Machine-learning estimates, not calculations

When Fm-3m Au(110) on Pm-3m NdZn(100) is calculated with surrogate r2SCAN+rVV10, the work of separation is 3.17 J/m².
When Na2Te(110)/Pb2ZrTiO6(100) [perovskite (110)] is calculated with surrogate r2SCAN+rVV10, the work of separation is 0.81 J/m².
When Pt2Ge(11-21)/RuP2(010) is calculated with surrogate r2SCAN+rVV10 (remark: this method failed a lab check: work of separation), the work of separation is 2.76 J/m².
We ran surrogate r2SCAN+rVV10 on a Rh(111) coating on N-ended antiperovskite-structured Ti3AlN(111) (remark: this method has passed no lab check, and failed one on pairs that react) and found that its work of separation is 4.45 J/m².
We ran surrogate r2SCAN+rVV10 on Cu(111)/Hf2Si(101) and found that its work of separation is 3.19 J/m².
When Fm-3m Na2Se(110) on F-43m AlP(110) is calculated with surrogate r2SCAN+rVV10, the work of separation is 0.68 J/m².
When SrRuO3(100)/MgB2(0001) is calculated with surrogate r2SCAN+rVV10, the work of separation is 2.98 J/m².
When ErAs(100)/TaNi2(001) is calculated with surrogate r2SCAN+rVV10, the work of separation is 2.51 J/m².
We ran surrogate r2SCAN+rVV10 on WB(112)/NbIr3(100) and found that its work of separation is 5.21 J/m².
When a Cu(111) coating on rock salt-structured NbN(001) is calculated with surrogate r2SCAN+rVV10 (remark: this method has passed no lab check, and failed one on pairs that react), the work of separation is 2.11 J/m².
When Fm-3m Cu(111) on Pnma SrCaGe(100) is calculated with surrogate r2SCAN+rVV10 (remark: this method failed a lab check: work of separation), the work of separation is 1.21 J/m².
We ran surrogate r2SCAN+rVV10 on Ru(0001)/SrMg2Sb2(10-11) (remark: this method failed a lab check: work of separation) and found that its work of separation is 1.79 J/m².
When TaP(001)/KF(100) is calculated with surrogate r2SCAN+rVV10 (remark: this method failed a lab check: work of separation), the work of separation is 0.64 J/m².
We ran surrogate r2SCAN+rVV10 on BaMoO3(100)/K2SiF6(111) (remark: this method failed a lab check: work of separation) and found that its work of separation is 0.59 J/m².
When cubic HfO2(110)/CuBS2(101) is calculated with surrogate r2SCAN+rVV10, the work of separation is 0.96 J/m².
When Ti5Al2C3(0001)/LaCuO3(11-20) is calculated with surrogate r2SCAN+rVV10, the work of separation is 7.27 J/m².
We ran surrogate r2SCAN+rVV10 on a Re(0001) coating on GeO2(101) (rutile type) (remark: this method failed a lab check: a work of adhesion's change between two substrates) and found that its work of separation is 2.2 J/m².
We ran surrogate r2SCAN+rVV10 on Ir(100)/AgLaOS(102) (remark: this method failed a lab check: work of separation) and found that its work of separation is 2.03 J/m².
We ran surrogate r2SCAN+rVV10 on a K(110) coating on YB-ended aluminium diboride-structured YB2(11−21) (remark: this method has passed no lab check, and failed one on pairs that react) and found that its work of separation is 0.87 J/m².
When V(110)/Nb3Au(111) is calculated with surrogate r2SCAN+rVV10, the work of separation is 4.34 J/m².
When Pnma MoO3(100) on I-4 Cu2ZnGeTe4(001) is calculated with surrogate r2SCAN+rVV10, the work of separation is 0.3 J/m².
We ran surrogate r2SCAN+rVV10 on P6/mmm SrPd5(11-21) on Pmmn TaNi3(100) and found that its work of separation is 3.75 J/m².
We ran surrogate r2SCAN+rVV10 on NbC(100)/A15 W(100) and found that its work of separation is 4.19 J/m².
We ran surrogate r2SCAN+rVV10 on Nd2O2S(0001)/WSe2(0001) and found that its work of separation is 0.33 J/m².
When a TiAl(101) coating on rhenium trioxide-structured ReO3(110) is calculated with surrogate r2SCAN+rVV10 (remark: this method has passed no lab check, and failed one on pairs that react), the work of separation is 2.76 J/m².
When PtIn2(111)/LaH2(110) is calculated with surrogate r2SCAN+rVV10, the work of separation is 1.53 J/m².
We ran surrogate r2SCAN+rVV10 on P4/mmm NbRu(110) on P63/mmc WSe2(0001) (remark: this method failed a lab check: work of separation) and found that its work of separation is 1.17 J/m².
We ran surrogate r2SCAN+rVV10 on Cu2MgSiS4(010)/GdVO4(100) and found that its work of separation is 0.76 J/m².
When P-6m2 NbN(10-12) on P-1 Mg2V2O7(001) is calculated with surrogate r2SCAN+rVV10 (remark: this method failed a lab check: work of separation), the work of separation is 2.29 J/m².
We ran surrogate r2SCAN+rVV10 on Cu2O(110)/LaCuOSe(102) and found that its work of separation is 1.49 J/m².
We ran surrogate r2SCAN+rVV10 on MgAu(100)/Ag2F(10-10) and found that its work of separation is 2.91 J/m².
When Rh2P(110)/NbTe4(110) is calculated with surrogate r2SCAN+rVV10, the work of separation is 1.37 J/m².